Output of a DFT surrogate for known or invented materials (not first-principles results)

Calculations on trigonal Nb9Ba4O16 [No. 164] with ML-hybrid DFT (HSE06) yield an estimated energy gap of 0.0 eV. Calculations on tetragonal Ta2La2O7Br2 [No. 84] with ML-DFT (r2SCAN) yield an ε_inf of 4.6. Calculations on trigonal Fe9Co5Si6Pd20 [No. 156] with ML-DFT-PBEsol yield an E_f of -0.2 eV per atom. Calculations on monoclinic Ti8PbCa3F40 [No. 8] with ML-PBE0 yield an ε_inf of 2.1. Calculations on Sn on In's site in InGaSb2 [I-42d] (in the growth that favours it most) with ML-r2SCAN+rVV10 with HSE06 band edges (remark: further charges may be stable) yield a formation energy (E_F = E_g/2) of 0.2 eV. With ML-DFT (r2SCAN), we obtain for a Ta3Re gate on a-ZrO2 (remark: a learned potential made the glass) a rigid work of separation of 3.7 J m-2. Calculations on Ta3NbCrSi8 [P-1] with ML-DFT (r2SCAN) yield a bulk modulus of 188 GPa. Calculations on amorphous As24Se59Te17 with ML-r2SCAN+D3 (remark: a learned potential made the glass) yield an E_form of 0.0 eV per atom. Calculations on trigonal Pd2BiSb3 [No. 164] with ML-hybrid DFT (HSE06) yield an estimated energy gap of 0.0 eV. With ML-r2SCAN, averaged at 300 K, over all directions, we obtain for triclinic GaSc2BO6 [No. 1] a mean hole effective mass m_h* of 4 mₑ. Calculations on monoclinic CeK2I4Br2 [No. 12] with ML-r2SCAN+rVV10 yield a hole effective mass m_p* of 1.6 mₑ. Calculations on orthorhombic ordered InBr0.5Cl0.5(010) surface [No. 26] with ML-r2SCAN+rVV10 yield a surface energy σ of 0.2 J m-2.